## Ga3Cu5Si2Pt13 [P4/m]
ML-r2SCAN results
bulk elastic modulus: 219 GPa

## La4ScPdSi2 [P-31m]
ML-PBEsol results
bulk elastic modulus: 57 GPa

## RbSr2PO3NF [P2_1/c]
ML-r2SCAN results
bulk elastic modulus: 65 GPa

## SrPtAg4 [P-6m2]
ML-PBEsol results
bulk elastic modulus: 95 GPa

## Tm2Ag7O2IBr7Cl [I4mm]
ML-r2SCAN results
bulk elastic modulus: 42.1 GPa

## Zn3Cu [Pm-3m]
ML-PBEsol results
bulk elastic modulus: 113 GPa

## Sn3Hg9Cl6O7 [P2/c]
ML-r2SCAN+rVV10 results
bulk elastic modulus: 38.9 GPa

## Y2Pd3As [P6_3/mmc]
ML-r2SCAN results
bulk elastic modulus: 120 GPa

## TiHf2 [P-3m1]
ML-r2SCAN+D4 results
bulk elastic modulus: 106 GPa

## MoCrPt14 [Pmmn]
ML-r2SCAN results
bulk elastic modulus: 261 GPa

## MgZr4Sc3AlFe8 [I4/mmm]
ML-r2SCAN results
bulk elastic modulus: 94 GPa

## Ca3Y2Mg4U3Pb3 [Immm]
ML-r2SCAN results
bulk elastic modulus: 45.0 GPa

## PrMn4B4 [P4_2/n]
ML-r2SCAN results
bulk elastic modulus: 141 GPa

## YbIn2P2 [P6_3/mmc]
ML-r2SCAN+rVV10 results
bulk elastic modulus: 64 GPa

## Sr2MgV3Pt6 [P4/mmm]
ML-r2SCAN results
bulk elastic modulus: 114 GPa

## Cu6TiGeS8 [F-43m]
ML-r2SCAN results
bulk elastic modulus: 79 GPa